1. Ba2AlOsO6 [No. 225], neutral oxygen vacancy, O-rich conditions: ML-r²SCAN ΔEf 4.7 eV
2. Ge4O2H [C2/m], neutral O vacancy, O-rich: ML-r²SCAN ΔEf 3.8 eV
3. Pb2GeO4 [P42/mbc], neutral O vacancy, O-rich: ML-r²SCAN ΔEf 3.9 eV
4. HfNb2Ta2 [No. 71], neutral tantalum vacancy, Ta-rich conditions: ML-r²SCAN ΔEf 2.9 eV